Surrogate-model predictions

A complex of vanadium in an interstitial position and a rhenium substitutional on indium in bixbyite In2O3 was studied in ML-estimated HSE06 hybrid DFT, where its pair binding energy for (Re_In–vanadium_i) (q = +5) formed from Re_In (q = +2) + vanadium_i (q = +3) (energy cost of separating the pair) equals -1.91 eV.

A complex of beryllium in an interstitial position and a strontium substitutional on molybdenum in 2H-MoS2 (space group P63/mmc, No. 194) was studied in ML-predicted HSE06 hybrid DFT, where its pair binding energy for Fermi level at the conduction band minimum (energy cost of separating the pair) equals 1.22 eV.

Within surrogate HSE06 hybrid DFT, a complex of a tantalum substitutional on boron and a magnesium substitutional on boron in zinc-blende BN is found to have a pair binding energy for neutral defects (energy cost of separating the pair) of 4.69 eV.

Within ML-estimated HSE06 hybrid DFT, a complex of the oxygen self-interstitial and nitrogen in an interstitial position in ordered Hf0.5Zr0.5O2 (space group Pc, No. 7) (compositionally ordered alloy) is found to have a pair binding energy for Fermi level at the conduction band minimum (energy cost of separating the pair) of 0.3 eV.

Within ML-estimated HSE06 hybrid DFT, Ca on Zr's site next to In on Zr's site in monoclinic ZrO2 (space group P21/c) is found to have a pair binding energy for Fermi level in the middle of the gap (energy cost of separating the pair) of -0.27 eV.

A complex of vanadium in an interstitial position and fluorine in an interstitial position in α-Al2O3 (space group R-3c, No. 167) was studied in estimated HSE06 hybrid DFT, where its pair binding energy for (F_i–vanadium_i) (q = 0) formed from F_i (q = -1) + vanadium_i (q = +1) (energy cost of separating the pair) equals 0.9 eV.

Within surrogate HSE06 hybrid DFT, Ti on Al's site next to interstitial Ni in wurtzite AlN (space group P63mc) is found to have a pair binding energy for (Ti_Al–Ni_i) (q = 0) formed from Ti_Al (q = 0) + Ni_i (q = 0) (energy cost of separating the pair) of 0.56 eV.

Within surrogate HSE06 hybrid DFT, a complex of manganese in an interstitial position and a tantalum substitutional on gallium in wurtzite GaN (space group P63mc, No. 186) is found to have a pair binding energy for (Ta_Ga–Mn_i) (q = +2) formed from Ta_Ga (q = +2) + Mn_i (q = 0) (energy cost of separating the pair) of 0.4 eV.

Within ML-HSE06 hybrid DFT, a complex of an yttrium substitutional on germanium and a manganese substitutional on germanium in alpha-quartz GeO2 is found to have a pair binding energy for (Mn_Ge–Y_Ge) (q = +2) formed from Mn_Ge (q = +1) + Y_Ge (q = +1) (energy cost of separating the pair) of 0.31 eV.

A complex of chromium in an interstitial position and a gallium substitutional on nitrogen in β-Si3N4 was studied in ML-HSE06 hybrid DFT, where its pair binding energy for neutral defects (energy cost of separating the pair) equals 1.89 eV.

A complex of hydrogen in an interstitial position and copper in an interstitial position in C-type Y2O3 was studied in ML-predicted HSE06 hybrid DFT, where its pair binding energy for (Cu_i–H_i) (q = +3) formed from Cu_i (q = +2) + H_i (q = +1) (energy cost of separating the pair) equals -0.47 eV.

A complex of the oxygen self-interstitial and copper in an interstitial position in baddeleyite-type HfO2 was studied in estimated HSE06 hybrid DFT, where its pair binding energy for (Cu_i–O_i) (q = -3) formed from Cu_i (q = -1) + O_i (q = -2) (energy cost of separating the pair) equals 0.13 eV.

Within ML-predicted HSE06 hybrid DFT, a complex of a rhenium substitutional on zinc and a beryllium substitutional on zinc in cubic ZnTe is found to have a pair binding energy for (Be_Zn–Re_Zn) (q = 0) formed from Be_Zn (q = 0) + Re_Zn (q = 0) (energy cost of separating the pair) of 0.1 eV.

A complex of a phosphorus substitutional on oxygen and a calcium substitutional on tin in rutile SnO2 (space group P42/mnm, No. 136) was studied in ML-estimated HSE06 hybrid DFT, where its pair binding energy for (Ca_Sn–P_O) (q = -1) formed from Ca_Sn (q = -2) + P_O (q = +1) (energy cost of separating the pair) equals 1.39 eV.

Within ML-HSE06 hybrid DFT, a complex of oxygen in an interstitial position and a chlorine substitutional on silicon in 4H-SiC is found to have a pair binding energy for Fermi level in the middle of the gap (energy cost of separating the pair) of 2.92 eV.

A complex of oxygen on the zinc site and a carbon substitutional on zinc in wurtzite ZnO was studied in ML-HSE06 hybrid DFT, where its pair binding energy for (C_Zn–O_Zn) (q = +4) formed from C_Zn (q = +2) + O_Zn (q = +2) (energy cost of separating the pair) equals 0.17 eV.

Within surrogate HSE06 hybrid DFT, a complex of the indium vacancy and an oxygen substitutional on phosphorus in zinc-blende InP is found to have a pair binding energy for (O_P–V_In) (q = 0) formed from O_P (q = +1) + V_In (q = -1) (energy cost of separating the pair) of 1.54 eV.

A complex of a copper substitutional on silicon and an aluminum substitutional on silicon in α-quartz SiO2 (space group P3221, No. 154) was studied in ML-HSE06 hybrid DFT, where its pair binding energy for neutral defects (energy cost of separating the pair) equals 1.1 eV.

Within ML-HSE06 hybrid DFT, a complex of a niobium substitutional on titanium and an arsenic substitutional on titanium in anatase TiO2 is found to have a pair binding energy for (As_Ti–Nb_Ti) (q = 0) formed from As_Ti (q = -1) + Nb_Ti (q = +1) (energy cost of separating the pair) of 0.19 eV.

Within ML-HSE06 hybrid DFT, a complex of a niobium substitutional on zirconium and a lanthanum substitutional on silicon in zircon-type ZrSiO4 is found to have a pair binding energy for (La_Si–Nb_Zr) (q = -1) formed from La_Si (q = -1) + Nb_Zr (q = 0) (energy cost of separating the pair) of 0.37 eV.

A complex of a nitrogen substitutional on oxygen and a gallium substitutional on oxygen in B1 MgO was studied in surrogate HSE06 hybrid DFT, where its pair binding energy for (Ga_O–N_O) (q = 0) formed from Ga_O (q = +1) + N_O (q = -1) (energy cost of separating the pair) equals 1.62 eV.

S on N's site next to interstitial Cl in Si2N2O (space group Cmc21) was studied in ML-HSE06 hybrid DFT, where its pair binding energy for Fermi level in the middle of the gap (energy cost of separating the pair) equals 1.58 eV.

Within ML-HSE06 hybrid DFT, a complex of an indium substitutional on gallium and a calcium substitutional on gallium in zinc-blende GaSb (space group F-43m, No. 216) is found to have a pair binding energy for neutral defects (energy cost of separating the pair) of -0.05 eV.

B on In's site next to S on O's site in InGaZnO4 (space group P2/m) (an ordered alloy) was studied in ML-predicted HSE06 hybrid DFT, where its pair binding energy for (B_In–S_O) (q = +4) formed from B_In (q = 0) + S_O (q = +4) (energy cost of separating the pair) equals 2.2 eV.